These calculated values have been blurred a little, so none is exact

| Crystal | Space group | Case | Functional | Remark | Result |
|---|---|---|---|---|---|
| corundum (aluminium oxide) | - | La-C pair (La<sub>Al</sub>–C<sub>O</sub>) | approximate DFT-HSE06 | C_O–La_Al(+4) may not be converged; the host may rearrange around C_O–La_Al(+4); C_O(+4) may not be converged | E<sub>bind</sub> for C<sub>O</sub><sup>4+</sup> + La<sub>Al</sub><sup>0</sup> → (C<sub>O</sub>–La<sub>Al</sub>)<sup>4+</sup> (positive if bound) 1.87 eV |
| c-indium sesquioxide | - | N-Ga pair (N<sub>O</sub>–Ga<sub>In</sub>) | approximate DFT-HSE06 | - | E<sub>bind</sub> for Ga<sub>In</sub><sup>0</sup> + N<sub>O</sub><sup>3+</sup> → (Ga<sub>In</sub>–N<sub>O</sub>)<sup>3+</sup> (positive if bound) 0.89 eV |
| c-elemental silicon | - | Fe-Au pair (Fe<sub>i</sub>–Au<sub>Si</sub>) | approximate DFT-HSE06 | - | E<sub>bind</sub> for Au<sub>Si</sub><sup>0</sup> + Fe<sub>i</sub><sup>+</sup> → (Au<sub>Si</sub>–Fe<sub>i</sub>)<sup>+</sup> (positive if bound) 0.91 eV |
| 2H-molybdenum(IV) sulfide | - | vacancy-P pair (V<sub>S</sub>–P<sub>S</sub>) | approximate DFT-HSE06 | P_S–v_S(-2) has its parts in two layers | trap depth E<sub>c</sub> − E<sub>t</sub> (−/2−) 0.15 eV |
| β-gallia | C2/m, No. 12 | Zn-Cl pair (Zn<sub>Ga</sub>–Cl<sub>O</sub>) | approximate DFT-HSE06 | - | E<sub>bind</sub> for neutral pair from neutral constituents (positive if bound) 4.68 eV |
| 4H-SiC | P63mc | interstitial H next to interstitial H | approximate DFT-HSE06 | - | trap depth E<sub>c</sub> − E<sub>t</sub> (2+/0) 2.38 eV |
| monoclinic hafnium dioxide | - | Cu-Al pair (Cu<sub>i</sub>–Al<sub>Hf</sub>) | approximate DFT-HSE06 | - | E<sub>bind</sub> for Al<sub>Hf</sub><sup>-</sup> + Cu<sub>i</sub><sup>+</sup> → (Al<sub>Hf</sub>–Cu<sub>i</sub>)<sup>0</sup> (positive if bound) 1.27 eV |
| HfSiO4 | I41/amd | La on Hf's site next to a vacancy of O | approximate DFT-HSE06 | - | E<sub>bind</sub> for La<sub>Hf</sub><sup>-</sup> + V<sub>O</sub><sup>-</sup> → (La<sub>Hf</sub>–V<sub>O</sub>)<sup>2-</sup> (positive if bound) 0.29 eV |
| low quartz (silicon dioxide) | - | Ge-B pair (Ge<sub>Si</sub>–B<sub>Si</sub>) | approximate DFT-HSE06 | the host may rearrange around B_Si–Ge_Si(-3); some electrons of B_Si–Ge_Si(-3) may be the host's own; B_Si–Ge_Si(-3) may not be converged | E<sub>bind</sub> for n-type limit, E<sub>F</sub> = E<sub>c</sub> (positive if bound) 0.99 eV |
| monoclinic ZrO2 | P21/c | Y on Zr's site next to a vacancy of O | approximate DFT-HSE06 | - | E<sub>bind</sub> for Y<sub>Zr</sub><sup>-</sup> + V<sub>O</sub><sup>2+</sup> → (Y<sub>Zr</sub>–V<sub>O</sub>)<sup>+</sup> (positive if bound) 0.63 eV |
| Si3N4 | P63/m | S migration by the interstitial mechanism, β-phase, charge 0 | approximate DFT-r2SCAN | - | migration energy along [0 0 1] 0.42 eV |
| wurtzite aluminium nitride | P6<sub>3</sub>mc, No. 186 | C at the N position | approximate DFT-HSE06 | C_N(+4) may not be converged | trap level E<sub>t</sub> − E<sub>v</sub> (4+/+) 0.45 eV |
| hafnium zirconate | Pc, No. 7 | Sr-La pair (Sr<sub>Hf</sub>–La<sub>Hf</sub>), alloy in an ordered configuration | approximate DFT-HSE06 | the host may rearrange around La_Hf–Sr_Hf(-1) | trap level E<sub>t</sub> − E<sub>v</sub> (−/3−) 1.24 eV |
| wurtzite gallium(III) nitride | - | Zn-Mg pair (Zn<sub>Ga</sub>–Mg<sub>Ga</sub>) | approximate DFT-HSE06 | - | E<sub>bind</sub> for Mg<sub>Ga</sub><sup>-</sup> + Zn<sub>Ga</sub><sup>-</sup> → (Mg<sub>Ga</sub>–Zn<sub>Ga</sub>)<sup>2-</sup> (positive if bound) -0.43 eV |
| diamond-cubic carbon | - | Ca<sub>i</sub> migration, +2 charge state, unpaired electrons: 2 | approximate DFT-r2SCAN | In r2SCAN a form with the displaced host atom further from the guest, or the host further rearranged, lies up to 0.6 eV below the lowest compact form; If the spin changes on the way, to 0 unpaired electrons, the barrier in r2SCAN could be as low as 2.29 eV, or lower if opposite spins part; If the spin changes on the way, to 0 unpaired electrons, the barrier in HSE06 could be as low as 2.50 eV, or lower if opposite spins part | migration barrier for 3D diffusion 2.44 eV |
| sphalerite-type cadmium(II) telluride | - | H-Ga pair (H<sub>i</sub>–Ga<sub>Cd</sub>) | approximate DFT-HSE06 | - | E<sub>bind</sub> for Ga<sub>Cd</sub><sup>+</sup> + H<sub>i</sub><sup>+</sup> → (Ga<sub>Cd</sub>–H<sub>i</sub>)<sup>2+</sup> (positive if bound) -0.12 eV |
| tetragonal SrTiO3 | I4/mcm | Mg on Ti's site next to a vacancy of Sr | approximate DFT-HSE06 | sensitive to the host's soft mode; the perfect host can distort, which the reference lacks; Mg_Ti–v_Sr(-4) may not be converged | E<sub>bind</sub> for Mg<sub>Ti</sub><sup>2-</sup> + V<sub>Sr</sub><sup>2-</sup> → (Mg<sub>Ti</sub>–V<sub>Sr</sub>)<sup>4-</sup> (positive if bound) 0.03 eV |
| zinc-blende indium(III) phosphide | - | Ag<sub>i</sub> migration, +1 charge state | approximate DFT-HSE06 | - | migration barrier for 3D diffusion 0.29 eV |